Properties predicted by machine learning for materials that may not exist.

At the ML-r2SCAN+rVV10 level, P-3m1 BaMg2Sb2(0001) on Pa-3 ZnSe2(110) (remark: this method failed a lab check) shows a W_sep of 0.82 J m⁻².

According to ML-HSE06, Rb2TlAlO4 (I-4) has an estimated energy band gap of 3.15 eV.

According to ML-r2SCAN+rVV10, MnGa (001) [P4/mmm] on a CaZrO3 (010) [Pnma] substrate (remark: this method failed a lab check) has a W_sep of 1.72 J m⁻².

According to ML-r²SCAN, Lu3ScGe2O2 (Amm2) has a shear elastic modulus of 59 GPa.

At the ML-r2SCAN+rVV10 with HSE06 band edges level, a Ti (0001) [P6_3/mmc]/LaOF (101) [P4/nmm] stack (remark: this method failed a lab check) shows an n-SBH of 1.97 eV.

According to ML-r2SCAN+rVV10, the (102) surface of Nd2SnS4 (No. 122) (from the bulk band edges) (remark: 4f levels left out) has an ionization potential of 4.85 eV.

According to ML-r²SCAN, Sc6Mn9Re2Rh (No. 25) has a shear elastic modulus of 61 GPa.

At the ML-r²SCAN level, the interchange of one Al atom and one Tl atom in Tl3Al5O12 (No. 230) (charge: 0) shows an energy required to interchange two atoms on nearby lattice sites of 2.05 eV.